Machine-learning estimates for materials that may not exist

formula; symmetry; system; method; migration energy barrier [eV]
Y2Ir5Ge; Pbam; Ir migration by the vacancy mechanism, path: the easiest; ML-r2SCAN on a learned potential's paths; 2.15